Properties predicted by machine learning for real and hypothetical materials (not calculations)

ML-r²SCAN gives Pd₃Cu₂Ni₃ (#71) (remark: probably metallic, and in good metals electrons carry most of the heat) a κ_L,min of 1.0 W/(m·K).

ML-r²SCAN+rVV10 gives Th2In2Ga3HgCl15 (P63) a m_h* (ab plane) of 6 m0.

ML-r²SCAN+rVV10 gives Sr₅Ge₂Bi₅ (#12) an electrical resistivity times electron MFP of 45 ×10⁻¹⁶ Ω m².

ML-r²SCAN+SOC predicts that NaMg2Al4(CO3)4(OH)8Br (P4/nmm) has a spin-splitting energy ΔE (CB) of 0 meV.

ML-r²SCAN gives W₄SnBiC₂ (#187) an average sound velocity of 2.2 km s⁻¹.

ML-r²SCAN+rVV10 with HSE06 band edges gives Ge on P's site in CdSbP (C2) (remark: further charges may be stable) an acceptor level (0/-1) below E_c of 0.7 eV.

ML-r²SCAN+rVV10 with HSE06 band edges predicts that HfH₂ (112) (I4/mmm) on As₂Te₃ (001) (C2/m) (remark: this method failed a lab check) has a Φ_Bp of 0.5 eV.

ML-r²SCAN predicts that WAlRh₂ (#65) has a reflectance at the dip of 53 %.